Estimates for ideal, clean interfaces

We ran ML-estimated r2SCAN+rVV10 on tetragonal Mo3B2(110) with a tetragonal NbAs(103) overlayer and found that its work of separation W_sep is 3.58 J/m^2. We ran ML-estimated r2SCAN+rVV10 on Im-3m V(111) on I41/amd CaCrO4(101) (remark: this method failed a lab check: work of separation) and found that its work of separation W_sep is 3.58 J/m^2.